Approximate values: calculated results with some random noise added.

Turning to an oxygen divacancy in rutile SnO$_{2}$ (P4$_{2}$/mnm, #136) (remark: v_O–v_O(+4) may not be converged), the approximate DFT-HSE06 transition level above valence band (+4/+2) amounts to about 0.91 eV.
Modelling the Cd$_{0.6875}$Hg$_{0.3125}$Se–ZnTe heterointerface, (001) orientation, at the in-plane lattice constant of GaSb with approximate HSE06 + SOC, one finds that the electron barrier from the first layer into the second is 1.9 eV.
The approximate DFT-HSE06 prediction for the transition level below conduction band (0/-2) of Ca on Al's site next to Ge on Al's site in α-Al2O3 (R-3c) is 2.1 eV.
Approximate r²SCAN with hybrid band edges | amorphous B$_{2}$Ba$_{2}$O$_{5}$ on top of GaN (remark: a learned potential made the glass; this method failed a lab check: barrier for electrons) | electron barrier | 2.5 eV
Turning to C on Al's site next to interstitial O in α-Al2O3 (R-3c) (remark: some electrons of C_Al–O_i(-5) may be the host's own; C_Al–O_i(-5) may not be converged), the approximate DFT-HSE06 transition level above valence band (-3/-5) amounts to 7.1 eV.
For F substituting for O complexed with an O vacancy in tetragonal ZrSiO$_{4}$ (I4$_{1}$/amd, #141), we find the approximate DFT-HSE06 binding energy (positive if they attract) (between neutral defects) to be about 0.12 eV.
The predicted transition level above valence band (0/-1) for W substituting for Hf complexed with interstitial H in monoclinic HfZrO$_{4}$ (Pc, #7, ordered arrangement of the alloy atoms), using approximate PBE0, is about 4.74 eV.
As for P-3m1 BaMg2As2(10-11) on P63/mmc MoS2(0001), the conduction offset (film less substrate) with approximate r²SCAN+rVV10 with HSE06 band edges comes out at about 1.02 eV.
The value we adopt for the approximate DFT-HSE06 binding energy (positive if they attract) (Fermi level at mid-gap) of Re substituting for W complexed with interstitial H in 2H-WSe$_{2}$ (remark: the donor level of Re_W is probably too deep) is about -0.08 eV.
The electron barrier obtained with approximate r²SCAN+rVV10 with HSE06 band edges for Ir$_{3}$Ge$_{7}$(100)/Zn$_{2}$SnO$_{4}$(001) [spinel (100)] (remark: this method failed a lab check: a barrier's change between two metals on one substrate) is 0.0 eV.
The approximate DFT-HSE06 prediction for the binding energy (positive if they attract) (between neutral defects) of Cl substituting for O complexed with an Al vacancy in α-Al$_{2}$O$_{3}$ (R-3c, #167) (remark: Cl_O–v_Al can rearrange into a lower defect; v_Al can rearrange into a lower defect) is about 9.70 eV.
Method: approximate DFT-r2SCAN; property: migration barrier (in all three dimensions); structure: Pt$_\text{i}$ diffusion in bixbyite Sc$_{2}$O$_{3}$ (q = +2); value: about 1.7 eV.
The approximate DFT-HSE06 prediction for the transition level above valence band (+1/0) of W on In's site next to a vacancy of In in InGaZnO4 (P2/m, an ordered alloy) is 1.27 eV.
In the case of a PdSe$_{2}$/WSeS heterobilayer (remark: this method failed a lab check: barrier for holes), the hole barrier from the lower sheet into the upper from approximate r²SCAN+rVV10 with HSE06 band edges is 0.2 eV.
Approximate DFT-r2SCAN lowest energy found relative to the nearest pair (charge -1, 5.39 Å apart) for Al substituting for Zn complexed with a Zn vacancy in sphalerite (ZnS): about 0.40 eV.
Next is Mn substituting for Al, Ga or In at the In$_{0.5}$Al$_{0.5}$As/In$_{0.5}$Ga$_{0.5}$As(001) interface (impurity sheet density 1.44×10¹⁴ cm⁻²), where approximate DFT-HSE06 puts the segregation energy (from the interior of In0.5Ga0.5As) at 0.05 eV.
Within the approximate DFT-r2SCAN approximation, the segregation energy (from the interior of GaN) for In replacing Al or Ga at the interface of Al$_{0.25}$Ga$_{0.75}$N grown on GaN(0001) (impurity sheet density 2.85×10¹⁴ cm⁻²) takes the value about -0.1 eV.
The approximate r²SCAN+rVV10 with HSE06 band edges number for the electron barrier from the lower sheet into the upper of a CaI$_{2}$/SnS$_{2}$ heterobilayer is about 2.85 eV.
